Calculated results with some random noise added

Q: What does approximate r2SCAN give for W hopping between interstitial positions in zinc blende boron nitride (space group F-43m) (2+ charge state)?
A: The ΔEm for 3D migration is 1.94 eV.